A fitted model's guesses for materials that may not exist (not calculations)

Task: estimate the ML-r2SCAN+rVV10 result for MgMo3Se4 (space group P-1).
Answer: G-modulus 38.2 GPa

Task: estimate the ML-r2SCAN meta-GGA result for OsSb2Se (space group P4/mmm).
Answer: G-modulus 70 GPa

Task: estimate the ML-r2SCAN meta-GGA result for MnGaAl14 (space group R-3m).
Answer: G-modulus 43.5 GPa

Q: What does ML-r2SCAN meta-GGA give for Ba4CdPd2Pt (space group I-4m2)?
A: The G-modulus is 12.8 GPa.

Task: estimate the ML-r2SCAN meta-GGA result for LaPt2Si2 (space group I4/mmm).
Answer: G-modulus 56 GPa

Q: What does ML-r2SCAN meta-GGA give for Ga10Si4Ge4As5N5 (space group P-4m2)?
A: The G-modulus is 63 GPa.

Task: estimate the ML-r2SCAN meta-GGA result for Li4Al10Sb3Pt8Rh2 (space group P1).
Answer: G-modulus 54 GPa

Task: estimate the ML-r2SCAN meta-GGA result for KRb4NaGd2F12 (space group Pc).
Answer: G-modulus 14.8 GPa